Q: What does ML-r2SCAN give for Ag3Au8Ca2Te4 (P-3m1, #164)?
A: The intraband plasma frequency is 3.09 eV.

Q: What does ML-r2SCAN+rVV10 give for Zn3TeO6 (R-3)?
A: The predicted energy band gap is 2.14 eV.

Q: What does ML-r2SCAN give for BaBeCd6S3Te5 (Pc, #7)?
A: The K0 is 41.4 GPa.

Task: estimate the ML-r2SCAN+rVV10 result for a (10-1)-oriented surface of Br18InPb5Rb6 (P-1, #2).
Answer: surface energy σ 0.23 J m⁻²

Task: estimate the ML-r2SCAN+rVV10 result for CdCl6SbTl (P312, #149).
Answer: hole effective mass mh* 1.83 m_0

Task: estimate the ML-r2SCAN result for GeK4Te4 (Cc, #9).
Answer: high-frequency dielectric constant ε∞ (r2SCAN) 4.57

Q: What does ML-HSE06 give for a substitutional oxygen impurity at the phosphorus site (OP) in GeInP (P3m1, #156) (remark: further charges may be stable)?
A: The (+/0) level relative to the valence band maximum is 0.44 eV.

Task: estimate the ML-r2SCAN result for O3RaSi (P63/mmc, #194).
Answer: high-frequency dielectric constant ε∞ (r2SCAN) 3.49

Task: estimate the ML-HSE06 on a learned potential's paths result for sulfur vacancy migration in S3Se2Y6 (R-3m, #166) (ion charge: -2, path: the easiest).
Answer: migration barrier 2.46 eV

Q: What does ML-r2SCAN give for TaV2 on ZnSe(001)?
A: The energy per unit interface area is 0.40 J m⁻².

Task: estimate the ML-r2SCAN with hybrid band edges result for the Si/a-Ti0.6Hf0.4O1.45N0.36 interface (remark: a learned potential made the glass; this method failed a lab check).
Answer: electron tunneling barrier 0.11 eV

Q: What does ML-r2SCAN give for In2O6Rb3Tl (P-1, #2)?
A: The ε∞ is 3.88.

Task: estimate the ML-HSE06 result for SrCu2S2 (Fddd).
Answer: ε∞ 6.56

Q: What does ML-r2SCAN+rVV10 with HSE06 band edges give for a film of monoclinic Ba3As14 (010) on cubic GeTe (110)?
A: The valence-band edge of Ba3As14 above that of GeTe is -1.20 eV.

Q: What does ML-HSE06 give for a substitutional carbon impurity at the phosphorus site (CP) in AgGa2PTe2 (I-4m2, #119) (remark: further charges may be stable)?
A: The (0/−) level relative to the valence band maximum is 0.04 eV.

Task: estimate the ML-r2SCAN+U result for Ti and Si on each other's sites in O6SiTiV (P-3m1, #164) (charge: 0).
Answer: defect formation energy E_form of a closely spaced antisite pair 0.02 eV